Estimates, from a fitted model

For each compound: ML-estimated bulk modulus [GPa]; ML-estimated isotropic shear modulus [GPa]
Nb2SnN is 188, 72
PdP₃ is 115, 57
Al(NO₃)₃ is 17.4, 12.4
CoBr is 23.3, 11.9
IrP is 238, 95
Zn₀.₉₉₅Mn₀.₀₀₅O is 143, 44.6
LiV₃ZnO₉ is 56, 29.2
Co₀.₀₂Nb₀.₉₈C₀.₉₆₄ is 299, 198
Tm2Pd2Si is 112, 39.7
Mg₆Se₅ is 55, 31.5
I₆SbSc is 11.4, 7.2
K₃AsS₄ is 18.6, 6.8
PdRuRh is 248, 116
Ir0.83Cr0.17 is 312, 206
Ca3Zn6Bi2As8 is 57, 30.7
LiSi₂ is 64, 37.5
SbNO (I-42d, no. 122) is 27.8, 17.2
ZnSi is 78, 46.0
Mn₅H₄C₇S₁₁ is 23.2, 13.0
Fe₄Y₂O₉ is 162, 71
DyVS₄ is 60, 23.2
Ho2Se3 (I41/amd) is 60, 28.0
YTbO₃ is 152, 74
MgNa₂N₁₂ is 24.4, 14.1